According to ML-r2SCAN+rVV10 with HSE06 band edges, In on Cd's site in BeHg2CdTe4 (I-42m) (in the growth that favours it most) (remark: further charges may be stable) has a formation energy at the VBM for charge state +1 of -0.47 eV.

According to ML-r2SCAN+rVV10 with HSE06 band edges, a H interstitial defect in monoclinic germanium monophosphide (C2/m) (in the growth limit that most favours this defect) (remark: further charges may be stable) has a formation energy at the VBM for charge state +1 of 0.99 eV.

At the ML-r2SCAN+rVV10 with HSE06 band edges level, a P antisite on the Na site in trigonal NaLi₁₁P₄ (P3m1) (in the growth limit that most favours this defect) (remark: further charges may be stable) shows a formation energy at the VBM for charge state +1 of 1.10 eV.

According to ML-r2SCAN+rVV10 with HSE06 band edges, F on S's site in As2S3 (P21/c) (in the growth that favours it most) (remark: further charges may be stable) has a formation energy at the VBM for charge state +1 of -0.16 eV.

At the ML-r2SCAN+rVV10 with HSE06 band edges level, P incorporated on the Se sublattice in monoclinic In₆Se₇ (P2₁/m) (in the growth limit that most favours this defect) (remark: further charges may be stable) shows a formation energy at the VBM for charge state +1 of 1.30 eV.

According to ML-r2SCAN with HSE06 band edges, Gd incorporated on the Hf sublattice in ferroelectric orthorhombic hafnium(IV) oxide (in the growth limit that most favours this defect) (remark: further charges may be stable) has a formation energy at the VBM for charge state +1 of 1.27 eV.

According to ML-r2SCAN with HSE06 band edges, S incorporated on the As sublattice in monoclinic cobalt diarsenide (P2₁/c) (in the growth limit that most favours this defect) (remark: further charges may be stable) has a formation energy at the VBM for charge state +1 of 0.04 eV.

According to ML-r2SCAN with HSE06 band edges, Cd incorporated on the Sc sublattice in perovskite yttrium orthoscandate (in the growth limit that most favours this defect) (remark: further charges may be stable) has a formation energy at the VBM for charge state +1 of 1.61 eV.

According to ML-r2SCAN+rVV10 with HSE06 band edges, a Cs interstitial in rhombohedral CsBiS₂ (R3̄m) (in the growth limit that most favours this defect) (remark: further charges may be stable) has a formation energy at the VBM for charge state +1 of 1.29 eV.

According to ML-r2SCAN with HSE06 band edges, Pt incorporated on the O sublattice in orthorhombic CaCrO₄·H₂O (Pbca) (in the growth limit that most favours this defect) (remark: further charges may be stable) has a formation energy at the VBM for charge state +1 of 1.16 eV.

According to ML-r2SCAN with HSE06 band edges, O incorporated on the P sublattice in cubic CeFe₄P₁₂ (Im3̄) (in the growth limit that most favours this defect) (remark: further charges may be stable) has a formation energy at the VBM for charge state +1 of 2.60 eV.

According to ML-r2SCAN with HSE06 band edges, Sc on Cu's site in CuCsIn2S4 (Fmm2) (in the growth that favours it most) (remark: further charges may be stable) has a formation energy at the VBM for charge state +1 of 1.06 eV.

At the ML-r2SCAN with HSE06 band edges level, Cl incorporated on the O sublattice in cubic Ca₄Nb₆O₁₉ (I23) (in the growth limit that most favours this defect) (remark: further charges may be stable) shows a formation energy at the VBM for charge state +1 of -2.58 eV.

At the ML-r2SCAN+rVV10 with HSE06 band edges level, P on Cu's site in Cu2ZnP8 (P21/c) (in the growth that favours it most) (remark: further charges may be stable) shows a formation energy at the VBM for charge state +1 of 1.27 eV.

According to ML-r2SCAN with HSE06 band edges, Re incorporated on the O sublattice in orthorhombic dipraseodymium trioxide (Pnma) (in the growth limit that most favours this defect) (remark: further charges may be stable) has a formation energy at the VBM for charge state +1 of 0.52 eV.

At the ML-r2SCAN with HSE06 band edges level, interstitial Y in Y2O2S (P-3m1) (in the growth that favours it most) (remark: further charges may be stable) shows a formation energy at the VBM for charge state +1 of 2.14 eV.